Machine-learning estimates, not calculations

Task: estimate the estimated HSE06 result for Y on Hf's site next to interstitial Li in monoclinic HfO2 (remark: shallow levels aren't counted).
Answer: transition level below conduction band (0/-1) 0.11 eV